According to an ML model of a learned potential, amorphous Ge34Si49Se17 has a dens. of 4.05 g/cc.
According to ML-r²SCAN, La2BN3 (P2_1) has a rigidity modulus of 54 GPa.
At the ML-r2SCAN+rVV10 with HSE06 band edges level, S vacancy in Rb2CrS3 (C2/m) (remark: further charges may be stable) shows an acceptor ionization energy (0/−) of 1.90 eV.
According to ML-r²SCAN, LaMnRuSi2 (1 0 0) (I-4m2) has a vacuum work function of 3.77 eV.
According to ML-r2SCAN+rVV10, glassy 41.8La2O3·58.2MgO (remark: a learned potential made the glass) has a dens. of 5.36 g/cc.
At the ML-r2SCAN+rVV10 level, Cs3H22C19N4ClO9 (P-1) shows a predicted band gap Eg of 2.75 eV.
According to ML-r²SCAN, Hf4ZrSn5 (P4/mmm) has a ħω_p of 4.77 eV.
According to ML-r2SCAN+rVV10 with HSE06 band edges, Zn replacing Cd in CdBeTe2 (I-42d) (remark: further charges may be stable) has an acceptor ionization energy (0/−) of 2.48 eV.